Q: What does ML-r2SCAN+rVV10, quasi-harmonic to first order give for Sn$_2$BrI$_7$ (#2)?
A: The mean linear thermal expansion coefficient at 300 K from r2SCAN is 27.6 ppm/°C.

Task: estimate the ML-r2SCAN, quasi-harmonic to first order result for C$_5$H$_9$N$_9$ (#11).
Answer: mean linear thermal expansion coefficient at 300 K from r2SCAN 26.1 ppm/°C